ML-r2SCAN+rVV10 predicts that the (001) surface of KAlSnS4 [P21] has an E_vac − E_VBM of 5.07 eV. ML-HSE06, on the structure from r2SCAN+U gives NiTi2O5 [Cmcm] an ε_inf of 4.86. ML-r2SCAN+rVV10 with HSE06 band edges gives a film of cubic PbS(110) on trigonal La2O3(01-11) a valence band offset ΔEv (positive if lower in the substrate) of 2.03 eV. ML-r2SCAN+rVV10 gives amorphous Ta96Ge4 oxide (remark: a learned potential made the glass) a formation energy of -2.98 eV per atom.